compound	functional	remark	per-atom formation energy [eV/atom]
glassy Si-Sc-Al-O-N (cation ratio Si:Sc:Al = 48:26:26, N/(N+O) = 0.12)	ML-DFT (r2SCAN)	a learned potential made the glass	-2.91